Rough figures, taken from calculations and perturbed at random

* GaN, F_N–Al_Ga: approximate HSE06 hybrid DFT binding energy (positive if they attract) (Fermi level at the conduction band's bottom) 0.22 eV
* baddeleyite (ZrO2), V_O–Ca_Zr: approximate HSE06 hybrid DFT (remark: the host may rearrange around Ca_Zr–v_O(+2); a lower state of Ca_Zr–v_O(+2) may be missing) transition level above valence band (+2/0) 0.84 eV